{"formula": "Ta3I7", "sg": "Cmce", "case": "(010) face", "xc": "ML-r2SCAN+rVV10", "ionization energy [eV]": 5.1}
{"formula": "ZrRb2Br8", "sg": "C2/m", "case": "(001) face", "xc": "ML-r²SCAN", "ionization energy [eV]": 6.8}
{"formula": "Ni2O(SO4)", "sg": "C2/m", "case": "(100) surface", "xc": "ML-r²SCAN", "ionization energy [eV]": 6.7}
{"formula": "Rb2GeSe2", "sg": "P21/c", "case": "(11-1) face", "xc": "ML-r2SCAN+rVV10", "ionization energy [eV]": 3.5}
{"formula": "SrVO3F", "sg": "P21/c", "case": "(110) surface", "xc": "ML-r²SCAN", "ionization energy [eV]": 7.0}
{"formula": "BeZn2CdTe4", "sg": "Pmn21", "case": "(001) face", "xc": "ML-r2SCAN+rVV10", "ionization energy [eV]": 5.5}
{"formula": "Ca2MgMoO6", "sg": "P21/c", "case": "(010) surface", "xc": "ML-r2SCAN+U", "ionization energy [eV]": 6.5}
{"formula": "AuScO3", "sg": "Pbcm", "case": "(100) face", "xc": "ML-r²SCAN", "ionization energy [eV]": 6.3}
{"formula": "Cu12K3RbSe8", "sg": "R-3m", "case": "(10-17) face", "xc": "ML-r2SCAN+rVV10", "ionization energy [eV]": 4.1}
{"formula": "Ca4ScAuAl2O10", "sg": "P21/c", "case": "(010) surface", "xc": "ML-r²SCAN", "ionization energy [eV]": 5.9}
{"formula": "GaLa2As3", "sg": "C2/c", "case": "(10-1) face", "xc": "ML-r2SCAN+rVV10", "ionization energy [eV]": 4.2}
{"formula": "Ag2In2SiS6", "sg": "Cc", "case": "(021) surface", "xc": "ML-r²SCAN", "ionization energy [eV]": 6.0}